These calculated values have been blurred a little, so none is exact

| Formula | Space group | Case | Theory | Binding energy ((C_O–Mg_Hf)^• from C_O^••• + Mg_Hf′′, positive means attraction) [eV] |
|---|---|---|---|---|
| HfO2 | Pca2_1 | C–Mg defect pair (C_O–Mg_Hf) | approximate HSE06 | 2.32 |